Estimates for ideal, clean interfaces

R32 Ni3Se2(10-11) grown on P-3m1 Ni2In3(01-11) by ML-predicted r²SCAN+rVV10 -> work per unit area to separate the interface into two free surfaces 1.26 J/m^2